Crystal & Symmetry & Theory & Elastic modulus c$_{12}$ [GPa] \\
\hline
trigonal Ca2 Ni1 & P$\bar{3}$m1 & ML-r2SCAN & 20 \\